Formula  Space group  Method  Ionization potential [eV]
(001) Sr$_{4}$Al$_{6}$MoO$_{16}$ surface  I$\bar{4}$m2, tetragonal  ML-DFT-r2SCAN  4.9